Surrogate-model predictions

According to ML-r²SCAN+rVV10, a Cmcm Pd$_3$S(111)/Pm-3m ScPt(110) stack has a work of separation of 3.2 J/m².

According to ML-r²SCAN+rVV10, a P4/nmm Ta$_2$Se(001)/Im-3m Ir$_3$Ge$_7$(100) stack has a work of separation of 0.65 J/m².

According to ML-r²SCAN+rVV10, Pt3Sn(111) on NaF(110) (rock salt structure) (remark: this method failed a lab check: a work of adhesion's change between two substrates) has a work of separation of 0.78 J/m².

At the ML-r²SCAN+rVV10 level, IrO$_2$(101) covered by Al$_3$Sc(111) (remark: this method has passed no lab check, and failed one on pairs that react) shows a work of separation of 4.79 J/m².

At the ML-r²SCAN+rVV10 level, Cmcm ScGe(111) on P63/mmc Ti3AlC2(0001) shows a work of separation of 3.3 J/m².

According to ML-r²SCAN+rVV10, a P6$_3$/mmc Zr(10-11)/R-3 SbI$_3$(10-11) stack (remark: this method failed a lab check: work of separation) has a work of separation of 2.74 J/m².

At the ML-r²SCAN+rVV10 level, a Pm-3m LaPb$_3$(110)/P4/nmm PrOI(001) stack (remark: this method failed a lab check: work of separation) shows a work of separation of 0.32 J/m².

At the ML-r²SCAN+rVV10 level, HfSi(111) covered by Ce(111) (remark: this method has passed no lab check, and failed one on pairs that react) shows a work of separation of 2.75 J/m².